Calculated results with some random noise added

approximate hybrid DFT (HSE06) run on monoclinic HfO₂ in P2₁/c, monoclinic, Fᵢ-Ca_Hf pair (remark: Ca_Hf–F_i can rearrange into a lower defect; F_i can rearrange into a lower defect) finished: pairing energy for Fermi energy at mid-gap (> 0 is attractive) = 0.19 eV
approximate hybrid DFT (HSE06) run on wurtzite GaN in P6₃mc, hexagonal, Zn_Ga-Li_Ga pair (remark: the host may rearrange around Li_Ga–Zn_Ga(+1); a lower state of Li_Ga–Zn_Ga(+1) may be missing; the host may rearrange around Li_Ga–Zn_Ga(0)) finished: charge-state transition level (0/+1) referenced to the VBM = 0.46 eV
approximate hybrid DFT (HSE06) run on monoclinic ZrO₂, Fᵢ-Ga_Zr pair (remark: Ga_Zr–F_i(+1) can rearrange into a lower defect; a lower state of Ga_Zr–F_i(+1) may be missing) finished: charge-state transition level (0/+1) referenced to the VBM = 0.56 eV
approximate hybrid DFT (HSE06) run on 4H-SiC in P63mc, B on Si's site next to Ge on Si's site finished: pairing energy for Fermi energy at mid-gap (> 0 is attractive) = -0.15 eV
approximate hybrid DFT (HSE06) run on c-Si, Cuᵢ-Ge_Si pair finished: pairing energy for neutral pair from neutral constituents (> 0 is attractive) = 0.82 eV
approximate hybrid DFT (HSE06) run on α-quartz SiO₂, V_O-Mg_Si pair (remark: the host may rearrange around Mg_Si–v_O(+2); a lower state of Mg_Si–v_O(+2) may be missing; Mg_Si–v_O(+2) may not be converged; the host may rearrange around Mg_Si(0)) finished: pairing energy for Mg_Si× + V_O•• → (Mg_Si–V_O)•• (> 0 is attractive) = 3.14 eV
approximate hybrid DFT (HSE06) run on HfZrO₄ in Pc, monoclinic, Y_Hf-Sc_Hf pair, an ordered alloy finished: pairing energy for Fermi energy at mid-gap (> 0 is attractive) = -0.06 eV